Estimates, from a fitted model

For each compound: ML-estimated E_g [electron-volts]; ML-estimated incompressibility [GPa]; ML-estimated high-frequency dielectric constant
AgCd4P3: 0.9, 66, 13.8
Ca12Ge17(B4O29)2: 5.5, 116, 3.03
Sb0.71Bi0.29SeI: 1.5, 22.3, 10.8
K2Ge(AsSe3)2: 1.7, 18.0, 6.5
Li0.91Zn0.09Ge1.9Ga0.1N3: 3.7, 140, 4.55
AlAs0.9N0.1: 1.8, 82, 8.2
Cs0.9K0.1Pb2Br5: 3.6, 13.0, 4.46
CuIn0.5Al0.5Se2: 1.6, 63, 6.9
CsTa3S2O12: 3.9, 60, 3.69
NdIn3O6: 3.2, 166, 4.13
Ag8SiSe6: 1.1, 48.0, 8.3
Na0.5Si0.1Ge0.9Pb1.75S4: 2.1, 32.1, 7.2
Lu3SbO7: 4.7, 169, 3.85
LiIn0.96B0.04O2: 3.9, 107, 3.64
CsLaSiS4: 4.0, 24.3, 4.58
KBGeS4: 3.3, 21.2, 4.37
Y5.7Sc0.3PdBr10: 1.0, 26.4, 6.1
Ti0.05Sn0.95Cl2: 3.2, 24.0, 4.90
NbRuBi: 0.68, 148, 21.4
CsNb5Te2P2O22: 3.4, 74, 4.27
Ba2ZrS2Se2: 1.3, 57, 6.8
Pb0.7Sn0.3S: 0.77, 44.2, 16.9
CaBr0.08Cl0.92F: 7.7, 55, 2.75
Ba1.764H2.4025F0.1265I: 3.3, 26.1, 4.25